Ti5B2Te (space group I4/mcm) was studied in ML-r²SCAN, where its estimated Eg (with SOC) equals 0.0 eV. Ba2Ra6Nb15AsO48 (space group Cm) was studied in ML-HSEsol, where its estimated Eg (with SOC) equals 4.1 eV. Within ML-HSE, Sr2Au2SnSb (space group P3m1) is found to have an estimated Eg (with SOC) of 0.0 eV. La2IrPt (space group Amm2) was studied in ML-r²SCAN, where its estimated Eg (with SOC) equals 0.0 eV.